Surrogate-model predictions for materials that may not exist (not first-principles results).

V4O5(PO4)2 (#1) / ML-r²SCAN+U / inverse volume compressibility 125 GPa
In3SN2 (#194) / ML-DFT (r2SCAN) / Debye temperature (Θ_D) 337 K
Mg3Pt2Ga3 (#63) / ML-DFT (r2SCAN) / solar absorptance at zero transmittance 27.4 %
Pd2Si2S15 (#1) / ML-r²SCAN+rVV10 / net magnetic moment μ 0.000 μB per atom